Machine-learning estimates, not calculations

{"formula": "P-3m1 Ag2F(10-10) on Fm-3m KCl(100)", "xc": "ML-predicted r2SCAN+rVV10", "remark": "this method failed a lab check: work of separation", "work of separation [J/m²]": 0.47}
{"formula": "cubic Cs2TeBr6(100) covered by cubic LaZn(110)", "xc": "ML-predicted r2SCAN+rVV10", "remark": "this method failed a lab check: work of separation", "work of separation [J/m²]": 0.39}